## Cu3ZrO5 (P-1), (001) surface, from the bulk band edges
ML-HSE06 results
IP: 6.90 eV

## ZnHo2S4 (Fd-3m), (311) surface, from the bulk band edges
ML-r²SCAN results
remark: 4f levels left out
IP: 5.60 eV

## LiNO3 (R-3), (10-11) surface, from the bulk band edges
ML-HSE06 results
IP: 8.57 eV

## Mo3Se4S2 (P-6m2), (0001) surface, from the bulk band edges
ML-HSE06 results
IP: 5.52 eV

## SrSb2F8 (C2/m), (110) surface, from the bulk band edges
ML-HSE06 results
IP: 7.43 eV

## RuAsTe (P2_1/c), (10-1) surface, from the bulk band edges
ML-HSE06 results
IP: 5.33 eV

## NaYIn2Br6 (R3), (11-26) surface, from the bulk band edges
ML-r2SCAN+rVV10 results
IP: 6.18 eV

## Ca2Zn3O8 (P-1), (001) surface, from the bulk band edges
ML-r2SCAN+U results
IP: 5.26 eV

## Cu4Tl6O12S (I-43m), (100) surface, from the bulk band edges
ML-r²SCAN results
IP: 5.35 eV

## Ga4ZrO8 (C2/m), (20-1) surface, from the bulk band edges
ML-r²SCAN results
IP: 9.09 eV

## Gd2W2O9 (P-1), (011) surface, from the bulk band edges
ML-r²SCAN results
IP: 7.65 eV

## Sr2MgGe2O7 (P-42_1m), (100) surface, from the bulk band edges
ML-r²SCAN results
IP: 7.51 eV

## LaInTi2Sb2O12 (P2/c), (010) surface, from the bulk band edges
ML-HSE06 results
IP: 8.24 eV

## GaAlAs2 (R3m), (11-20) surface, from the bulk band edges
ML-r2SCAN+rVV10 results
IP: 5.34 eV

## Lu2ThO5 (Cmcm), (100) surface, from the bulk band edges
ML-r²SCAN results
IP: 5.26 eV

## RaTe3 (P-42_1m), (100) surface, from the bulk band edges
ML-r2SCAN+rVV10 results
IP: 5.48 eV